Estimated by a model fitted to DFT

{"compound": "β-Ga2O3", "system": "chromium interstitial beside a missing oxygen atom", "method": "ML-estimated HSE06", "remark": "shallow levels aren't counted", "position of the +2/+1 level above the VBM [eV]": 2.77}
{"compound": "polar orthorhombic HfO2", "system": "extra Be atom between lattice sites and substitutional Sr on the Hf site on neighbouring sites", "method": "surrogate HSE06", "charge-conserving binding energy for Sr_Hf(-2) + Be_i(+2) → Sr_Hf–Be_i(0) [eV]": 1.06}
{"compound": "4H-SiC", "system": "O on Si's site next to Ti on Si's site", "method": "ML-predicted HSE06", "binding energy of the complex formed via O_Si(-1) + Ti_Si(-1) → O_Si–Ti_Si(-2) [eV]": 1.1}
{"compound": "α-Al2O3", "space_group": "R-3c", "system": "Sc on Al's site next to a vacancy of Al", "method": "ML-estimated HSE06", "binding energy at E_F = mid-gap [eV]": 0.45}